Compound & Space group & Case & Functional & Remark & Ionization potential [eV] \\
\hline
(0 1 1)-oriented Cu1 O3 Se1 surface & Cmme, No. 67 & - & ML-r2SCAN+U & - & 6.63 \\
(1 1 0)-oriented Mn1 O5 Ru1 Sr1 surface & C2, No. 5 & - & ML-r2SCAN meta-GGA & - & 4.38 \\
(1 0 1)-oriented Cs1 F5 Pd2 surface & Imma, No. 74 & - & ML-r2SCAN meta-GGA & - & 5.17 \\
(0 0 1)-oriented Ca1 F10 Os2 surface & C2/m, No. 12 & - & ML-r2SCAN meta-GGA & - & 6.76 \\
(1 1 0)-oriented thallium gallium diselenide surface & C2/c, No. 15 & - & ML-r2SCAN meta-GGA & - & 4.94 \\
(0 2 1)-oriented Al2 Mo1 O6 surface & Pbcn, No. 60 & - & ML-r2SCAN meta-GGA & - & 7.66 \\
(0 1 0)-oriented O5 Rb1 Sc1 Sr2 surface & Immm, No. 71 & - & ML-r2SCAN+rVV10 & - & 3.70 \\
Sm2Ti2O7 & P21 & (100) surface & ML-r2SCAN meta-GGA & 4f levels left out & 6.33 \\
(10-14)-oriented H6 Ni1 Th1 surface & R-3m, No. 166 & - & ML-r2SCAN meta-GGA & - & 5.23 \\
(0 0 1)-oriented F14 Mg1 Mn2 Sr2 surface & C2/c, No. 15 & - & ML-r2SCAN+U & - & 9.08 \\
(0 0 1)-oriented Bi1 Nb1 O6 Ti1 surface & P-1, No. 2 & - & ML-r2SCAN meta-GGA & - & 6.02 \\
(11-20)-oriented Bi1 F24 P7 Ru2 surface & R3m, No. 160 & - & ML-r2SCAN+rVV10 & - & 6.01 \\